Surrogate-model predictions

compound & theory & remark & work of separation [J/m²] \\
\hline
C2/m Ni3Sn4(100) on Immm Ti3B4(001) & ML-estimated r2SCAN+rVV10 & - & 3.75 \\
MgCu2-type HfMo$_{2}$(110)/rhombohedral perovskite LaCuO$_{3}$(10$\bar{1}$4) interface & ML-estimated r2SCAN+rVV10 & - & 5.92 \\
Be(0001)/S-ended 211 MAX-structured Ti$_{2}$SC(0001) interface & ML-estimated r2SCAN+rVV10 & this method has passed no lab check, and failed one on pairs that react & 1.5 \\
α-CaF$_{2}$(111)/A-Nd$_{2}$O$_{3}$(01$\bar{1}$1) interface & ML-estimated r2SCAN+rVV10 & - & 1.08 \\